Calculated results with some random noise added

compound  symmetry  case  method  stabilization energy of the pair in S_O(+2) + Sn_Ga(+1) → S_O–Sn_Ga(+3) [eV]
β-Ga2O3  C2/m  single S atom replacing O with Sn occupying one Ga site as its nearest neighbour  approximate HSE06  -1.04